Estimates, from a fitted model

For each compound: ML-estimated band gap [eV]; ML-estimated volume per atom [Å³]; ML-estimated thermal conductivity κ [W/(m K)]; ML-estimated enthalpy of formation [eV atom⁻¹]
BAsSe4, 1.7, 24.7, 2.5, -0.18
Sr2HgTeS6, 2.2, 25.4, 0.62, -1.01
AsGaCuS3.42Se0.08, 1.9, 21.1, 1.4, -0.49
Ni2Te0.03Mo2.97O8, 1.7, 10.65, 5.4, -1.75
F-43m Zn0.986Te0.755Sb0.2202As0.0389, 1.6, 27.7, 4.2, -0.48
K1.84Cs0.16O2 (potassium cesium oxide), 3.2, 19.67, 1.2, -1.30
Ba0.96Ca0.04HOI, 5.0, 24.4, 1.3, -2.05
TiCu3O4 (titanium copper oxide) (I-42m), 1.6, 11.59, 2.6, -1.60
ScGd3Ag6Tl2S10, 1.8, 22.1, 0.40, -1.13
Rb3Ag9(PSe4)4, 2.0, 26.2, 0.32, -0.40
K4V2Se11 (potassium vanadium selenide), 1.4, 28.4, 0.79, -0.82
Ca2La2MgSe6 (calcium lanthanum magnesium selenide), 2.3, 26.1, 1.1, -2.08
CsZnBr3 (cesium zinc bromide), 5.1, 34.7, 0.44, -1.60
CaHg3AlS4Cl3, 2.7, 24.8, 0.48, -1.13
Li2SiN2, 5.2, 9.23, 11, -1.12
Hg3MgSe4 (mercury magnesium selenide), 0.67, 27.7, 0.9, -0.51